SeCN [P6mm] was studied in ML-evGW0, where its predicted band gap equals 3.22 eV.

H₃₉C₂₁S₄O₁₁ [P2₁/c, monoclinic] was studied in ML-HSE06, where its predicted band gap equals 2.01 eV.

Within ML-HSE06, RhCa₃O₆ [C2/m, monoclinic] is found to have a predicted band gap of 1.43 eV.

Within ML-GW (G0W0 from r2SCAN), FeCu2Ge2Te2S4 [P-1] is found to have a predicted band gap of 0.72 eV.

Sc2Zr2O7 [Fd-3m] was studied in ML-GW (G0W0 from r2SCAN), where its predicted band gap equals 4.38 eV.

Within ML-HSE06, Ir₂TiBa₄O₁₂ [P6₃mc, hexagonal] is found to have a predicted band gap of 1.96 eV.

CrAlSc₂S₆ [R3, rhombohedral] was studied in ML-HSE06, where its predicted band gap equals 2.23 eV.

Within ML-HSE06, NiSr₂Ge [R3m, rhombohedral] is found to have a predicted band gap of 0.00 eV.

Within ML-HSEsol, Ag16BiGa7Al8Te32 [I-4] is found to have a predicted band gap of 1.28 eV.

Ti₄Sr₃BaO₁₂ [P-6m2, hexagonal] was studied in ML-HSE06, where its predicted band gap equals 3.42 eV.

PbCa₂O₄ [P-62m, hexagonal] was studied in ML-HSE06, where its predicted band gap equals 2.64 eV.

Within ML-HSE06, UPbBa₃S₆ [R-3c, rhombohedral] is found to have a predicted band gap of 2.32 eV.

Within ML-HSE06, Ag₈SeS₃O₈ [P-43m, cubic] is found to have a predicted band gap of 1.50 eV.

Within ML-G0W0 with spin-orbit coupling, Ba2Cu2HgWI4O18 [R-3] is found to have a predicted band gap of 2.83 eV.

Within ML-HSE06, V₂Li₃K₃F₁₂ [P-1, triclinic] is found to have a predicted band gap of 3.54 eV.

RuCu₂O₄ [P2/m, monoclinic] was studied in ML-HSE06, where its predicted band gap equals 0.67 eV.